# Surrogate-model predictions (not first-principles results)

amorphous Ta21.3Sr10.3Hf1.7O66.8
functional: ML-r2SCAN+rVV10
remark: a learned potential made the glass
mass density (ρ): 6.98 g/cm³

amorphous Sn53Zr47 oxide
functional: ML-r2SCAN+rVV10
remark: a learned potential made the glass
mass density (ρ): 6.03 g/cm³

amorphous Ge91Si9 oxide
functional: ML-r2SCAN+rVV10
remark: a learned potential made the glass
mass density (ρ): 3.47 g/cm³

amorphous Lu18.6Si17.9O63.6
functional: ML-r2SCAN+rVV10
remark: a learned potential made the glass
mass density (ρ): 5.89 g/cm³

amorphous Hf18.5Al8.8Ta6.4O66.3
functional: ML-r2SCAN+rVV10
remark: a learned potential made the glass
mass density (ρ): 7.95 g/cm³

amorphous CoAuBTe (atomic ratio Co:Au:B:Te = 73:5:11:11)
functional: ML-DFT (r2SCAN)
remark: a learned potential made the glass
mass density (ρ): 8.99 g/cm³

amorphous Y89Si11 oxide
functional: ML-r2SCAN+rVV10
remark: a learned potential made the glass
mass density (ρ): 4.92 g/cm³

amorphous Ta60Zr36Sn4 oxide
functional: ML-r2SCAN+rVV10
remark: a learned potential made the glass
mass density (ρ): 6.98 g/cm³

amorphous Ta87Mo7Ga6 oxide
functional: ML-r2SCAN+rVV10
remark: a learned potential made the glass
mass density (ρ): 7.11 g/cm³

amorphous Y17.1P16.4O66.6
functional: ML-r2SCAN+rVV10
remark: a learned potential made the glass
mass density (ρ): 4.00 g/cm³

amorphous GaAlSe (atomic ratio Ga:Al:Se = 66:10:24)
functional: ML-r2SCAN+rVV10
remark: a learned potential made the glass
mass density (ρ): 4.98 g/cm³

amorphous Sn18.8Ge6.6In6.6Al2.8O65.1
functional: ML-r2SCAN+rVV10
remark: a learned potential made the glass
mass density (ρ): 6.07 g/cm³